Output of a DFT surrogate for materials that may not exist

ML-r2SCAN+U predicts that Ti2ZrO6 in P42/mnm, no. 136 has a density ρ of 4.67 g/cc.
ML-r2SCAN+rVV10 gives Mg19GeSe6S14 in I4/m, no. 87 a density ρ of 3.30 g/cc.
ML-r2SCAN+rVV10 predicts that PtSnTe in Pbca, no. 61 has a density ρ of 10.6 g/cc.
ML-r²SCAN predicts that Ba10Sr14Al2CuPt in P2, no. 3 has a density ρ of 3.23 g/cc.